Output of a DFT surrogate for possibly hypothetical materials (not calculations).

When Pm_Lu in LuTe₂Tl [R3̄m] (Δμ at the growth limit of lowest defect ΔH_f) is calculated with ML-r2SCAN+rVV10 with HSE06 band edges (remark: further charges may be stable), the formation energy for E_F in the middle of the band gap is -0.05 eV. We ran ML-r2SCAN+U on the (001) Cu₁₁O₁₂ surface [P1̄] (from the bulk band edges) and found that its valence band maximum below the vacuum level is 6.16 eV. When crystalline Pt3Al on amorphous ZrO2 is calculated with ML-r2SCAN (remark: a learned potential made the glass; this method failed a lab check), the effective work function of the metal on the dielectric is 4.84 eV. When amorphous Ir49Zn25Hf17Ba9 oxide is calculated with ML-r2SCAN with HSE06's shift (remark: a learned potential made the glass; this method failed a lab check), the estimated Tauc bandgap E_g is 3.65 eV. When Al_Ge in As₄Be₂GeSi [I4̄] (Δμ at the growth limit of lowest defect ΔH_f) is calculated with ML-r2SCAN with HSE06 band edges (remark: further charges may be stable), the formation energy for E_F in the middle of the band gap is -0.07 eV. We ran ML-r2SCAN+rVV10 with HSE06 band edges on hexagonal YSi₂(101̄1) on tetragonal ZnIn₂Se₄(100) (remark: this method failed a lab check) and found that its Φ_Bn is 0.33 eV. We ran ML-r2SCAN with HSE06's shift on non-crystalline (Zr₀.₇₉Te₀.₂₁)O₂ (remark: a learned potential made the glass; this method failed a lab check) and found that its estimated Tauc bandgap E_g is 4.23 eV. We ran ML-r2SCAN+rVV10 on a neutral O vacancy in C8H4BrNO3 [Pna21] (O-rich) and found that its defect formation enthalpy ΔH_f is 1.43 eV. When the (011) surface of KCaVO4 [Cmcm] is calculated with an ML model of the study of adsorption in HSE06+D4 (starting from r2SCAN's structures), the energy change on oxygen adsorption using the HSE06 hybrid functional with Grimme's D4 dispersion is 3.25 eV. We ran ML-r2SCAN on B₄Ti₃Zn [P6̄m2] and found that its G is 146 GPa. When Y4SbS2 [Cmcm] is calculated with ML-r2SCAN+rVV10, the ΔE_f is -1.74 eV/atom. When Bi₂Sc₅Sn₅ [P2₁/c] is calculated with ML-r2SCAN, the electrical resistivity at 300 K is 49 μΩ cm.